According to ML-r2SCAN+U, a (001)-oriented ZnSnSi2O6 surface (space group C2/c, #15) (from the bulk band edges) has an ionization energy of 6.39 eV. According to ML-DFT-HSE06, the (010) surface of ZnSe (space group Cmc21) (from the bulk band edges) has an ionization energy of 6.29 eV. According to ML-DFT-HSE06, the (110) surface of ZnSe2O7 (space group I-43d) (from the bulk band edges) has an ionization energy of 10.65 eV. At the ML-r2SCAN+rVV10 level, a (001)-oriented KGaSb2 surface (space group P42/mnm, #136) (from the bulk band edges) shows an ionization energy of 2.57 eV. According to ML-DFT-HSE06, a (010)-oriented RaLaCoTaO6 surface (space group Pc, #7) (from the bulk band edges) has an ionization energy of 5.84 eV. At the ML-r2SCAN+U level, a (001)-oriented MnNbO4·H2O surface (space group C2/c, #15) (from the bulk band edges) shows an ionization energy of 6.80 eV. At the ML-DFT-HSE06 level, a (10-110)-oriented Ba2CaAl6O12 surface (space group R-3c, #167) (from the bulk band edges) shows an ionization energy of 7.39 eV. According to ML-DFT-r2SCAN, the (010) surface of Cd2ScNbO6 (space group P21/c) (from the bulk band edges) has an ionization energy of 6.98 eV. At the ML-DFT-r2SCAN level, a (221)-oriented MgFeB3Se7 surface (space group Cmme, #67) (from the bulk band edges) shows an ionization energy of 5.70 eV. According to ML-DFT-r2SCAN, the (130) surface of Ca7MgGeO10 (space group Imm2) (from the bulk band edges) has an ionization energy of 4.10 eV. At the ML-DFT-HSE06 level, a (100)-oriented tetragonal KBH4 surface (from the bulk band edges) shows an ionization energy of 7.85 eV. At the ML-DFT-HSE06 level, a (11-20)-oriented Sb2Re6Te11 surface (space group R-3c, #167) (from the bulk band edges) shows an ionization energy of 4.85 eV.